Approximate values from a learned model (not simulated directly).

With ML-r2SCAN meta-GGA, we obtain for the indium–tellurium anti-site defect pair in In<sub>2</sub>TeO<sub>6</sub> [P321] (charge: 0) an energy required to interchange two atoms on nearby lattice sites of 4.23 eV.
With ML-r2SCAN+rVV10 with HSE06 band edges, we obtain for trigonal Ag<sub>2</sub>F(10-10) on cubic ZnSe(100) (remark: this method failed a lab check) an n-type SBH of 1.58 eV.
With ML-r2SCANh, we obtain for Zn<sub>32</sub>O<sub>15</sub>Se<sub>16</sub>Te [I-4] a predicted energy gap of 1.66 eV.
Calculations on orthorhombic ScAlN<sub>2</sub>(100) [wurtzite (11-20)] with a zircon-type CaCrO<sub>4</sub>(110) overlayer, coincidence cell 3 with ML-r2SCAN+rVV10 with HSE06 band edges yield a VBO (CaCrO<sub>4</sub> − ScAlN<sub>2</sub>) of -2.46 eV.
Calculations on Ag(111) on Ni2B(112) (CuAl2 structure) with ML-r2SCAN+rVV10 (remark: this method failed a lab check) yield an interface separation energy of 2.66 J/m2.
Calculations on I4/mcm TiSb2(110) on P-3m1 Ba3MgNb2O9(0001) with ML-r2SCAN+rVV10 (remark: this method failed a lab check) yield a work of separation per unit area of 0.87 J/m2.
With ML-r2SCAN meta-GGA, we obtain for the (11-26) face of CuNaO<sub>2</sub> [R-3m] a valence band maximum below the vacuum level of 4.73 eV.
Calculations on Al<sub>2</sub>Ge<sub>2</sub>O<sub>7</sub> [C2/m] with ML-HSE06 hybrid DFT yield a predicted energy gap of 5.76 eV.
With ML-r2SCAN meta-GGA, we obtain for a neutral missing P atom in ScPS [Pnma] (P-rich) a defect formation enthalpy ΔH<sub>f</sub> of 0.91 eV.
With ML-r2SCAN meta-GGA, we obtain for the (100) face of MgSiO<sub>3</sub> [P-1] a valence band maximum below the vacuum level of 7.32 eV.
Calculations on tetragonal Ta<sub>4</sub>N<sub>5</sub>(100) on monoclinic Ba<sub>2</sub>TiO<sub>4</sub>(10-1) with ML-r2SCAN+rVV10 with HSE06 band edges (remark: this method failed a lab check) yield an n-type SBH of 1.52 eV.
With ML-r2SCAN meta-GGA, we obtain for Ti<sub>4</sub>P<sub>3</sub> on InP(110) an interfacial energy of 0.86 J/m2.